Surrogate-model predictions

When Cu_Ag–V_Ag pair in Ag (fcc) is calculated with estimated r2SCAN, the diffusion barrier is 0.62 eV. When a single K interstitial paired with Mo on the Ga sublattice at nearest-neighbour distance in zinc-blende GaP (space group F-43m) is calculated with ML-HSE06, the binding energy (positive if they attract) (Mo_Ga(+1) + K_i(+1) → Mo_Ga–K_i(+2)) is -0.14 eV. When W_Ru with a neighbouring V_Ru in Ru (space group P63/mmc) (hcp) is calculated with ML-estimated r2SCAN, the migration barrier is 2.43 eV. We ran ML-predicted DFT-HSE06 on a vanadium-on-C substitution neighboring an As-on-C substitution in 4H-SiC (space group P63mc) and found that its binding energy (positive if they attract) (As_C(+1) + vanadium_C(+2) → As_C–vanadium_C(+3)) is -0.54 eV. When Sc on the Hf sublattice as a nearest neighbour of one B atom in place of a host Hf atom in ferroelectric orthorhombic HfO2 is calculated with ML-predicted HSE06, the binding energy associated with B_Hf(-3) + Sc_Hf(-1) → B_Hf–Sc_Hf(-4) is -0.23 eV. When the nearest-neighbour configuration of a single C atom replacing Y and interstitial Cl in cubic Y2O3 is calculated with surrogate HSE06 (remark: shallow levels aren't counted), the 0/-2 charge-state transition energy above the VBM is 4.35 eV. When the Te interstitial with charge 0 in GeO2 (α-quartz) is calculated with surrogate r2SCAN, the kinetic barrier to long-range diffusion is 0.83 eV. We ran ML-HSE06 on I on N's site next to a vacancy of N in wurtzite AlN and found that its charge-conserving binding energy for I_N(+2) + v_N(+3) → I_N–v_N(+5) is -1.58 eV. We ran ML-HSE06 on C at a site normally held by O with an empty Si lattice site as its nearest neighbour in α-quartz SiO2 and found that its Fermi-level-dependent binding energy at the conduction band's bottom is -3.27 eV. We ran estimated r2SCAN on La_Zn–V_Zn pair [-1] in zinc-blende ZnSe and found that its energy barrier for diffusion (excluding formation) is 1.79 eV. When an interstitial Cu atom with a single Cu interstitial as its nearest neighbour in hexagonal La2O3 is calculated with ML-predicted HSE06, the E_B (neutral) is 1.14 eV. We ran ML-estimated HSE06 on the I_O-Mo_Si complex in Si2N2O (space group Cmc21) (remark: shallow levels aren't counted) and found that its transition level for +3/+2 relative to the VBM is 0.76 eV.